Estimated by a model fitted to DFT

P-3m1 HfTe2(0001) on Fm-3m Rh(110) by ML-predicted r2SCAN+rVV10 → work of separation 1.6 J m⁻²
chalcopyrite CaGeN₂(001)/tetragonal ZrO₂(100) by ML-predicted r2SCAN+rVV10 → work of separation 2.1 J m⁻²
Pnma SrY2O4(001) on P-4m2 Ga2AsP(100) [zincblende (110)] by ML-predicted r2SCAN+rVV10 → work of separation 0.8 J m⁻²
P-62m Pt2Ge(10-11) on Fm-3m Rh(110) by ML-predicted r2SCAN+rVV10 → work of separation 3.8 J m⁻²
bcc Cr(110)/tetragonal ZnSnAs₂(110) by ML-predicted r2SCAN+rVV10 (remark: this method failed a lab check: work of separation) → work of separation 2.5 J m⁻²
tetragonal Sn(101)/trigonal Ag₂F(101̄0) by ML-predicted r2SCAN+rVV10 → work of separation 1.5 J m⁻²
monoclinic Cu₂GeS₃(010)/cubic CsAu(110) by ML-predicted r2SCAN+rVV10 → work of separation 0.9 J m⁻²
Pm-3m YbIn(111) on Pm-3m HoTl(110) by ML-predicted r2SCAN+rVV10 → work of separation 1.9 J m⁻²
K(110) on Pb-ended PbTiO3(100) (tetragonal perovskite structure) by ML-predicted r2SCAN+rVV10 (remark: this method failed a lab check: a work of adhesion's change between two substrates) → work of separation 0.5 J m⁻²
Imm2 Cu2GeTe3(101) on P21/m Pt6Si5(001) by ML-predicted r2SCAN+rVV10 → work of separation 2 J m⁻²
P4/mmm TiAl(110) on Fm-3m KCl(100) by ML-predicted r2SCAN+rVV10 (remark: this method failed a lab check: work of separation) → work of separation 0.3 J m⁻²
C15 YRh₂(100)/hexagonal Tc(101̄0) by ML-predicted r2SCAN+rVV10 → work of separation 3.9 J m⁻²
monoclinic As₂S₃(010)/tetragonal CuInSe₂(110) by ML-predicted r2SCAN+rVV10 → work of separation 0.3 J m⁻²
cubic AcH₂(111)/fcc Au(110) by ML-predicted r2SCAN+rVV10 → work of separation 2.4 J m⁻²
L21 Co₂FeAl(111)/D03 LaMg₃(111) by ML-predicted r2SCAN+rVV10 → work of separation 3.2 J m⁻²
cubic Ge(100)/chalcopyrite CuInTe₂(001) by ML-predicted r2SCAN+rVV10 → work of separation 1.3 J m⁻²